Estimates, from a fitted model

Columns: ML-estimated bandgap [eV]; ML-estimated dielectric constant; ML-estimated bulk modulus [GPa]; ML-estimated Debye temperature θ_D [K]; ML-estimated polycrystalline Young's modulus [GPa]
I4/mmm KAgI3: 1.41 10 15 106 14.7
CeAgSe₃: 0.95 19 57 199 54
CdP₀.₄Ge₀.₆S₃: 2.94 11 37 240 47.1
K2Pd0.9Pt0.1In2: 0.71 13 24 173 30.5
VZn₂LaN₄: 2.07 19 130 437 162
Fd-3m K2NiSn3S8: 1.56 11 30 219 38.5
As(CuTe)3: 0.76 20 35 170 36.5
VH6CCl3F4: 3.68 3.7 14 240 18.2
SnGa₂Sr₆Se₁₁: 2.16 12 39 215 51
Ni₀.₄Zn₀.₆O: 3.26 15 180 506 187
Hg₇.₅As₃.₆Sb₀.₄Cl₆: 1.75 20 31 138 29.8
calcium bromide chloride (CaBrCl): 6.88 6.6 21 206 27.6
Lu4V7Bi3O28: 2.65 22 130 348 118
thulium orthotantalate (TmTaO₄): 5.08 17 170 403 193
Cd₃AsS₄Cl: 2.57 13 38 214 43.1
GdK₃CsF₇: 8.48 6.7 33 256 40.6